Estimates, from a fitted model

Columns: ML-estimated in-plane lattice constant [Å]; ML-estimated average atomic volume [Å³ per atom]; ML-estimated Debye temperature θ_D [K]; ML-estimated formation enthalpy per atom [eV/atom]
EuFe2As1.36P0.64 [I4/mmm, no. 139], 3.95, 17.74, 265, -0.76
CdIn4Br6 [P4/mnc], 9.0, 31.3, 134, -0.80
Nb3Rh0.2Au0.8 [Pm-3n], 5.42, 17.50, 279, -0.15
CaBaGeO4 [P6_3mc, no. 186], 6.28, 15.35, 392, -2.89
Zr2CoP2 [P63/mmc], 3.82, 15.72, 496, -1.32
MnNb [Fm-3m, no. 225], 3.51, 14.43, 442, -0.14
Na3.3Sr2.7GaAs4 [P6_3mc, no. 186], 9.2, 26.7, 261, -0.88
Cu4PtY [F-43m, no. 216], 6.7, 14.69, 296, -0.38
Al6Pr2Ge3 [P-62m, no. 189], 6.8, 20.4, 351, -0.48
CrTlTe2 [R3m, no. 160], 4.06, 27.6, 159, -0.38
CoGdPO [P4/nmm, no. 129], 3.84, 15.03, 362, -2.06
InNaTl2F6 [Fm-3m, no. 225], 8.2, 16.34, 219, -2.42
In8CoLa2 [P4/mmm, no. 123], 4.67, 24.5, 217, -0.42
Sr2CoAg2S2O2 [I4/mmm, no. 139], 4.01, 17.14, 247, -1.55
Mo3Se3Br [R-3, no. 148], 10.4, 21.9, 187, -0.62
In2CO [P6_3/mmc, no. 194], 3.63, 15.08, 334, -0.49
Ba0.26Ca0.74MnO3 [Pm-3m, no. 221], 4.85, 10.93, 579, -2.55
Pt3GdS [P4/nmm, no. 129], 4.96, 18.11, 215, -1.01
ordered Mg0.75Hg0.25S [P-43m, no. 215], 5.64, 23.0, 265, -1.29
SnK2I4 [P31c, no. 159], 7.9, 43.8, 118, -1.13
CaMgEr [P-62m, no. 189], 7.4, 31.6, 222, -0.08
Ir0.78Ru0.22 [Fm-3m], 3.63, 13.94, 425, -0.02
Tm12Fe1.89Pb3.11 [I4/mmm], 9.4, 26.4, 200, -0.41
Pd2Y [P6_3/mmc, no. 194], 7.0, 18.30, 266, -0.85